ML estimates for materials that may not exist

[ML-r2SCAN] (110)-oriented O6 Ru2 Ti1 surface (space group Pbcn), from the bulk band edges: ionisation energy = 5.92 eV
[ML-r2SCAN] YAgNi2 (space group I4/mmm), (321) surface: electron work function = 3.51 eV
[ML-r2SCAN] Cs1 S2 Y1 (space group I-42d), pair of Cs_Y and Y_Cs antisite defects, charge: 0: E_f (close antisite pair) = 2.23 eV
[ML-r2SCAN with HSE06 band edges] Hg2 S3 Zn1 (space group P3m1), S(Zn) (remark: further charges may be stable): (+/0) CTL above the VBM = 0.55 eV
[ML-r2SCAN+rVV10 with HSE06 band edges] interface between Ru(0001) and MgO(001) (rock salt type): φ_Bn = 3.77 eV
[ML-HSE06+SOC] In0.6875Ga0.3125As–In0.25Al0.75As heterointerface, pseudomorphic on AlAs0.1875P0.8125(001) (remark: this method failed a lab check): electron barrier from In0.6875Ga0.3125As into In0.25Al0.75As = 0.40 eV
[ML-HSE06] N2 O1 Ti2 (space group P63/mmc): estimated band gap E_g = 1.22 eV
[ML-r2SCAN+rVV10] a-Ta2O5-Nb2O5-HfO2-Al2O3 (molar ratio 40:20.8:33.3:5.8) (remark: a learned potential made the glass): E = 92 GPa
[ML-r2SCAN] Be1 N2 Zr1 (space group R-3m), neutral Vac(N), N-rich: formation enthalpy = 3.17 eV
[an ML model of a learned potential] a-SiTaAlON (14.7 at.% Si, 13.6 at.% Ta, 7.5 at.% Al, 43.7 at.% O and 20.6 at.% N): density ρ = 4.90 g/cm3
[ML-r2SCAN] As2 Mg3 O18 Si6 (space group Pnma) (remark: without LO-TO splitting): ω_max(Γ) = 1219 cm^-1
[ML-r2SCAN] (010)-oriented Au6 Ga1 Mg5 surface (space group Immm): surface energy per unit area = 0.86 J/m2
[ML-r2SCAN] lead zinc vanadate hydroxide (space group Pnma): hole effective mass m_p* = 2.36 m₀
[ML-r2SCAN+rVV10 with HSE06 band edges] trigonal NiTe2(0001)/cubic KZnF3(100) interface (remark: this method failed a lab check): φ_Bn = 3.48 eV
[ML-r2SCAN] (101)-oriented O16 Sn7 V1 surface (space group C2): ionisation energy = 6.04 eV
[ML-r2SCAN+rVV10] SrRhSb2 (space group Cmcm), (151) surface: electron work function = 3.86 eV
[ML-r2SCAN] SrCaSnF6 (space group P3): static dielectric constant = 22.3
[an ML model of the study of a defect (r2SCAN+rVV10, against HSE06's band edges)] Ag2 Ba1 Si1 Te4 (space group I222), Li(i) (remark: further charges may be stable): defect formation energy at mid-gap under the most favorable growth conditions = 1.12 eV
[ML-r2SCAN] UNi4Al (space group F-43m), (110) surface: electron work function = 4.06 eV
[ML-HSE06+SOC] AlAs0.3125P0.5625Sb0.125/AlAs0.5P0.5 on Al0.375Ga0.625As(001) (remark: this method failed a lab check): hole barrier from AlAs0.3125P0.5625Sb0.125 into AlAs0.5P0.5 = 0.25 eV
[an ML model of a learned potential] a-Ge39Se30Sb25S6: density ρ = 4.98 g/cm3
[ML-r2SCAN+U+rVV10, with HSE06's ε∞] Bi2 O15 W4 (space group P-1): static dielectric constant = 31.3
[ML-HSE06+SOC] InAs0.5P0.5/In0.1875Al0.8125As0.25Sb0.75 on GaAs0.0625Sb0.9375(001) (remark: this method failed a lab check): hole barrier from InAs0.5P0.5 into In0.1875Al0.8125As0.25Sb0.75 = -0.32 eV
[ML-r2SCAN] film of Co3Ti on amorphous ZrO2, interfacial oxygen 7 nm⁻² (remark: a learned potential made the glass): unrelaxed W_ad = 3.61 J/m2